Machine-learning estimates, not calculations

crystal	method	separation work [J/m²]
tetragonal Sn(101) with a hexagonal HfB2(10-11) overlayer	ML-r²SCAN+rVV10	2.04